Surrogate-model predictions

Crystal	Theory	Remark	Ideal work of separation [J/m2]
orthorhombic SrSi6N8(010) covered by cubic silver(110)	ML-r²SCAN+rVV10	this method failed a lab check: work of separation	1.22
cubic niobium(110) covered by orthorhombic Nb5B6(010)	ML-r²SCAN+rVV10	-	4.32